Task: estimate the ML model of the study of adsorption in HSE06 (starting from r2SCAN's structures) result for a (0001)-oriented Hf₂AgC surface (P6₃/mmc, hexagonal).
Answer: HSE06 adsorption energy of O -3.37 eV

Q: What does ML-RPBE give for a (101)-oriented Hf₂ZnGe₅Pd surface (P4₂/mmc, tetragonal)?
A: The *CH₃ adsorption energy ΔE from RPBE is 0.52 eV.

Q: What does ML-r²SCAN give for a (110)-oriented moly disulfide surface (P4₂/mnm, tetragonal)?
A: The adsorption energy of H₂O calculated with the r²SCAN functional is -0.64 eV.

Q: What does ML-RPBE give for a (101̄0)-oriented Hf₃GeC₂ surface (P6₃/mmc, hexagonal)?
A: The energy of oxygen adsorption with the revised Perdew–Burke–Ernzerhof (RPBE) functional is -1.30 eV.

Task: estimate the ML-RPBE result for a (101)-oriented SrMnIn surface (Pnma, orthorhombic).
Answer: *OH adsorption energy ΔE from RPBE -1.65 eV

Task: estimate the ML model of the study of adsorption in HSE06 (starting from r2SCAN's structures) result for a (001)-oriented ThHf₂Si₂C surface (P4/mmm, tetragonal).
Answer: HSE06 adsorption energy of O -1.84 eV

Q: What does ML-RPBE give for a (114)-oriented Fe₃Zn₄In surface (I4/mmm, tetragonal)?
A: The *OH adsorption energy ΔE from RPBE is -0.30 eV.

Q: What does an ML model of the study of adsorption in HSE06+D4 (starting from r2SCAN's structures) give for the (110) surface of Ag2ZnGeS4 (I-4)?
A: The H adsorption energy (HSE06+D4) is 0.42 eV.

Q: What does an ML model of the study of adsorption in HSE06 (starting from r2SCAN's structures) give for a (311)-oriented Sc₂VRh₅Be₂ surface (P4/mbm, tetragonal)?
A: The ΔE_ads(CO) at the HSE06 level is -2.22 eV.

Task: estimate the ML-RPBE result for a (0001)-oriented Y₂Sn₂Te₅ surface (P3̄m1, trigonal).
Answer: energy of nitrogen adsorption with the revised Perdew–Burke–Ernzerhof (RPBE) functional 2.00 eV

Task: estimate the ML-RPBE result for a (230)-oriented Al₂N surface (Pmn2₁, orthorhombic).
Answer: energy of carbon adsorption with the revised Perdew–Burke–Ernzerhof (RPBE) functional 2.38 eV

Q: What does ML-RPBE give for a (100)-oriented La₃Y₃Si₄ surface (Amm2, orthorhombic)?
A: The *CO adsorption energy ΔE from RPBE is -2.13 eV.

Q: What does ML-RPBE give for the (01-12) surface of CaIn7C4N4 (R3m)?
A: The energy of carbon adsorption with the revised Perdew–Burke–Ernzerhof (RPBE) functional is 3.53 eV.

Q: What does ML-RPBE give for the (100) surface of MgMn6SiSn4 (Pmmn)?
A: The energy of hydrogen adsorption with the revised Perdew–Burke–Ernzerhof (RPBE) functional is -0.59 eV.

Q: What does ML-RPBE give for a (112)-oriented Sc₃O₄Cl surface (Cmcm, orthorhombic)?
A: The *OH adsorption energy ΔE from RPBE is 0.94 eV.

Q: What does an ML model of the study of adsorption in HSE06+D4 (starting from r2SCAN's structures) give for the (101) surface of FrIn(SO4)2 (C2/m)?
A: The energy of adsorption of OH from the D4-corrected HSE06 hybrid functional is 2.08 eV.

Q: What does ML-RPBE give for a (103)-oriented Mg₃MnTe₄ surface (I4̄2m, tetragonal)?
A: The energy of carbon adsorption with the revised Perdew–Burke–Ernzerhof (RPBE) functional is 4.54 eV.

Task: estimate the ML model of the study of adsorption in HSE06+D4 (starting from r2SCAN's structures) result for a (110)-oriented LuCu₂Tl surface (Fm3̄m, cubic).
Answer: energy of adsorption of CH₃ from the D4-corrected HSE06 hybrid functional 0.17 eV

Q: What does ML-RPBE give for a (0001)-oriented NbNi₂B₂ surface (P3̄m1, trigonal)?
A: The energy of chlorine adsorption with the revised Perdew–Burke–Ernzerhof (RPBE) functional is -0.71 eV.

Task: estimate the ML-RPBE result for a (010)-oriented Sr₂Ga₂Bi surface (Cmmm, orthorhombic).
Answer: energy of nitrogen adsorption with the revised Perdew–Burke–Ernzerhof (RPBE) functional 0.60 eV

Q: What does ML-RPBE give for a (001)-oriented Mn₂RhPt surface (Pmmm, orthorhombic)?
A: The energy of oxygen adsorption with the revised Perdew–Burke–Ernzerhof (RPBE) functional is 0.01 eV.

Q: What does ML-RPBE give for a (001)-oriented W₂HfC₃ surface (I4/mmm, tetragonal)?
A: The energy of nitrogen adsorption with the revised Perdew–Burke–Ernzerhof (RPBE) functional is 0.13 eV.

Q: What does ML-RPBE give for a (104)-oriented MnFe₃Pt₄ surface (P4/mmm, tetragonal)?
A: The *OH adsorption energy ΔE from RPBE is -0.38 eV.

Task: estimate the ML-RPBE result for the (100) surface of Sr4Zn3Ge (C2/m).
Answer: *CO adsorption energy ΔE from RPBE -0.78 eV

Q: What does ML-r²SCAN give for a (202̄1)-oriented TiTa₃B₈ surface (P6/mmm, hexagonal)?
A: The adsorption energy E_ads of F at the r2SCAN level is -1.63 eV.

Q: What does ML-RPBE give for a (010)-oriented BaGa₅Sn₂ surface (P2₁2₁2₁, orthorhombic)?
A: The *CH₃ adsorption energy ΔE from RPBE is 0.72 eV.

Task: estimate the ML-r²SCAN result for a (001)-oriented LuZrGe surface (P4/nmm, tetragonal).
Answer: adsorption energy E_ads of H at the r2SCAN level -0.34 eV

Task: estimate the ML-RPBE result for a (011)-oriented Na₇Al₃O₈ surface (P1̄, triclinic).
Answer: energy of hydrogen adsorption with the revised Perdew–Burke–Ernzerhof (RPBE) functional 0.31 eV

Task: estimate the ML-BEEF-vdW, on RPBE's structures result for a (151)-oriented Nb₂Fe surface (Cmmm, orthorhombic).
Answer: O adsorption energy (BEEF-vdW) -2.38 eV

Q: What does an ML model of the study of adsorption in HSE06+D4 (starting from r2SCAN's structures) give for a (101̄)-oriented Hf₂V₃Ge₄ surface (P2₁/c, monoclinic)?
A: The energy of adsorption of CO from the D4-corrected HSE06 hybrid functional is -2.39 eV.

Task: estimate the ML model of the study of adsorption in HSE06+D4 (starting from r2SCAN's structures) result for a (211)-oriented ArSe₂ surface (C2/c, monoclinic).
Answer: energy of adsorption of CO from the D4-corrected HSE06 hybrid functional -0.26 eV

Task: estimate the ML-RPBE result for a (101̄0)-oriented Mn₆Ge₂Si surface (P6̄2m, hexagonal).
Answer: energy of carbon adsorption with the revised Perdew–Burke–Ernzerhof (RPBE) functional 1.86 eV